Surrogate-model predictions

Q: What does surrogate r2SCAN+rVV10 give for a film of Zr3Te(100) on RbGeI3(100) (remark: this method failed a lab check: work of separation)?
A: The work of separation is 1.8 J/m².

Q: What does surrogate r2SCAN+rVV10 give for a film of Ti4O5(101) on Ti3AlC(100)?
A: The work of separation is 3.36 J/m².

Task: estimate the surrogate r2SCAN+rVV10 result for Pm-3m YbPd(111) on P63/mmc Ho(0001).
Answer: work of separation 2.88 J/m²

Q: What does surrogate r2SCAN+rVV10 give for a film of Mg3Sb2(10-11) on hexagonal BN(0001)?
A: The work of separation is 0.29 J/m².

Task: estimate the surrogate r2SCAN+rVV10 result for a film of LaOCl(001) on BiS2(10-1).
Answer: work of separation 0.4 J/m²

Q: What does surrogate r2SCAN+rVV10 give for a film of BaGeF6(01-12) on trigonal GeO2(01-11)?
A: The work of separation is 1.34 J/m².

Q: What does surrogate r2SCAN+rVV10 give for a film of Ti5Te4(110) on BaTiF6(10-10) (remark: this method failed a lab check: work of separation)?
A: The work of separation is 0.43 J/m².

Task: estimate the surrogate r2SCAN+rVV10 result for a film of HfH2(101) on YNi2(111).
Answer: work of separation 2.46 J/m²

Q: What does surrogate r2SCAN+rVV10 give for a film of Ni3C(01-12) on Mg4Ta2O9(0001) (remark: this method failed a lab check: work of separation)?
A: The work of separation is 1.88 J/m².

Task: estimate the surrogate r2SCAN+rVV10 result for a film of TaNi3(010) on NbTe4(111).
Answer: work of separation 3.06 J/m²

Task: estimate the surrogate r2SCAN+rVV10 result for a film of Mo2B(101) on Pd4Se(110).
Answer: work of separation 4.68 J/m²

Q: What does surrogate r2SCAN+rVV10 give for Fm-3m Mg2Sn(111) on F-43m ZnSe(110)?
A: The work of separation is 0.59 J/m².

Q: What does surrogate r2SCAN+rVV10 give for a film of Zn2SnO4(010) [spinel (110)] on FeSe2(010)?
A: The work of separation is 1.13 J/m².

Task: estimate the surrogate r2SCAN+rVV10 result for a film of PrMg2(110) on Ba2Nb5O9(001).
Answer: work of separation 1.91 J/m²

Q: What does surrogate r2SCAN+rVV10 give for a film of Nb2B3(010) on GdTaO4(11-1) (remark: this method failed a lab check: work of separation)?
A: The work of separation is 1.8 J/m².

Q: What does surrogate r2SCAN+rVV10 give for a film of TmAu(111) on Ca3AsN(110) (remark: this method failed a lab check: work of separation)?
A: The work of separation is 1.69 J/m².

Q: What does surrogate r2SCAN+rVV10 give for Nb(110)/tugarinovite-structured WO2(100) (remark: this method has passed no lab check, and failed one on pairs that react)?
A: The work of separation is 3.01 J/m².

Q: What does surrogate r2SCAN+rVV10 give for a film of trigonal Pr2O3(0001) on SrCN2(01-12)?
A: The work of separation is 0.93 J/m².

Task: estimate the surrogate r2SCAN+rVV10 result for P-3m1 CaMg2N2(0001) on Ibam SiS2(110).
Answer: work of separation 0.23 J/m²

Q: What does surrogate r2SCAN+rVV10 give for Pmmn Cu3Al(001) on Pnma Cr3C(011)?
A: The work of separation is 4 J/m².

Q: What does surrogate r2SCAN+rVV10 give for Pnma CaSnO3(001) on Fm-3m Na2O(110)?
A: The work of separation is 1.59 J/m².

Q: What does surrogate r2SCAN+rVV10 give for Fm-3m Ac(110) on I4/mmm Ba2SnO4(001) (remark: this method failed a lab check: work of separation)?
A: The work of separation is 1.01 J/m².

Task: estimate the surrogate r2SCAN+rVV10 result for a film of fcc Co(100) on GaAs(100) (remark: this method failed a lab check: work of separation).
Answer: work of separation 2.53 J/m²

Task: estimate the surrogate r2SCAN+rVV10 result for Mg(0001)/TiAl-terminated antiperovskite-structured Ti3AlN(111) (remark: this method has passed no lab check, and failed one on pairs that react).
Answer: work of separation 2.19 J/m²

Q: What does surrogate r2SCAN+rVV10 give for a film of Sr3V2O8(01-12) on Cu3VS4(110)?
A: The work of separation is 1.03 J/m².

Task: estimate the surrogate r2SCAN+rVV10 result for a film of Na2S5(011) on Sr2ZnN2(001).
Answer: work of separation 0.48 J/m²

Q: What does surrogate r2SCAN+rVV10 give for a film of YCu5(10-10) on Sr2NBr(0001) (remark: this method failed a lab check: work of separation)?
A: The work of separation is 0.65 J/m².

Q: What does surrogate r2SCAN+rVV10 give for Cmc21 BaZnF4(010) on P21/m ZrS3(001)?
A: The work of separation is 0.23 J/m².

Task: estimate the surrogate r2SCAN+rVV10 result for a film of FeBO3(10-14) on Rb2S(111).
Answer: work of separation 0.58 J/m²

Q: What does surrogate r2SCAN+rVV10 give for P-3m1 Sc2C(0001) on Pm-3m CuAu3(100)?
A: The work of separation is 3.58 J/m².

Task: estimate the surrogate r2SCAN+rVV10 result for a film of ScGe2(001) on Si(100) (remark: this method failed a lab check: work of separation).
Answer: work of separation 1.86 J/m²

Q: What does surrogate r2SCAN+rVV10 give for a film of Ru(0001) on CoB(110)?
A: The work of separation is 4.72 J/m².